# Approximate values from a learned model for materials that may not exist

GaCr2Nb [P42/mmc] by ML-r²SCAN -> permittivity at 633 nm (ε1) 5